Machine-learning estimates, not calculations

At the ML-hybrid DFT (HSE06) level, a pair made of a substitutional N impurity at the C site and a substitutional Zn impurity at the C site in 4H-SiC (remark: shallow levels aren't counted) shows a (2+/+) thermodynamic transition level above the valence band edge of 0.22 eV.
At the ML-estimated hybrid DFT (HSE06) level, Sr on Si's site next to Ti on Si's site in β-Si3N4 in P63/m (remark: shallow levels aren't counted) shows a (-/2-) thermodynamic transition level above the valence band edge of 2.13 eV.
At the estimated DFT (r2SCAN) level, Te-vacancy-assisted migration of Te-site C in CdTe in F-43m (zinc-blende, doubly negative) shows a migration barrier of 1.89 eV.
At the ML-DFT (r2SCAN) level, Fe migration by the interstitial mechanism in Al2O3 in C2/m (θ-phase, charge 0) shows a migration barrier of 0.2 eV.